Surrogate-model predictions

According to estimated HSE06, a nearest-neighbor pair of substitutional W on the Ga sublattice and a Li_Ga substitution in wurtzite GaN (P63mc) (remark: shallow levels aren't counted) has a CBM-referenced depth of ε(+2/+1) of 3.19 eV.
According to estimated HSE06, a complex of Ta at a site normally held by Al and the Be_i defect at nearest-neighbour separation in θ-Al2O3 has a binding energy (attraction positive) for Ta_Al(+2) + Be_i(+2) → Ta_Al–Be_i(+4) of -1.68 eV.